# Neural-network predictions for possibly hypothetical materials

ML-r2SCAN+rVV10 gives a Ca3V2O8(11-2) [C2/m]/MoS2(0001) [P63/mmc] junction (remark: this method failed a lab check) an interface separation energy of 0.35 J m-2.
ML-r2SCAN+rVV10 predicts that In(101) on a Ta2Si(112) (CuAl2 structure) substrate (remark: this method failed a lab check) has a work of interfacial separation per unit area of 2.37 J m-2.
ML-r2SCAN+rVV10 predicts that C2H4N4O2W2 in P21/c has an effective mass of a hole (m*h) of 1.47 m_0.
ML-DFT-r2SCAN predicts that NaCa2LaF8 in I4/mmm has a κL (avg., isotopically pure, 300 K, r2SCAN-BTE) of 3.3 W m-1 K-1.
ML-DFT-r2SCAN gives YMgMo in P4/nmm a ΔEf of 0.00 eV atom⁻¹.
ML-DFT-HSE06 predicts that Rb3AsS3 in P213 has an estimated band gap of 3.65 eV.
ML-DFT-HSE06 gives LaNaTe2 in P6222 an ε_inf of 6.59.
ML-DFT-r2SCAN predicts that the Al impurity in Ta at T = 500 K has a grain-boundary segregation free energy ΔG_seg of -0.61 eV.
ML-r2SCAN+rVV10 predicts that amorphous Sn82Zn10Ge8 oxide (remark: a learned potential made the glass) has a density of 6.36 g/cc.
ML-HSE06 + SOC predicts that the In0.125Al0.25Ga0.625As/AlAs heterojunction (substrate: GaAs(110)) (remark: this method failed a lab check) has a conduction band step from In0.125Al0.25Ga0.625As to AlAs of -0.04 eV.
ML-DFT-r2SCAN gives an amorphous SiO2/HfO2 gate stack with 75% In–25% Ta oxide dipole layer (remark: a learned potential made the glass; this method failed a lab check; the HfO2 is largely crystalline) a ΔVt of -0.116 V.
ML-HSE06 + SOC predicts that the Ge/AlP heterojunction (substrate: GaAs(001)) (remark: this method failed a lab check) has a valence band step from AlP to Ge of 1.54 eV.
ML-DFT-r2SCAN gives Rh2Sb on Ga2AsSb(110) an energy per unit interface area of 0.19 J m-2.
ML-DFT-r2SCAN predicts that MnNi12Ga3 in P4/mmm has a ΔEf of -0.25 eV atom⁻¹.
ML-DFT-r2SCAN predicts that an amorphous SiO2/HfO2 gate stack with 75% Ca–25% Ce oxide dipole layer (remark: a learned potential made the glass; this method failed a lab check; the HfO2 is largely crystalline) has a ΔVt of -0.752 V.
ML-r2SCAN+rVV10 predicts that Pd(111) on SiC(10−10) (4H structure) (remark: this method failed a lab check) has a work of interfacial separation per unit area of 3.59 J m-2.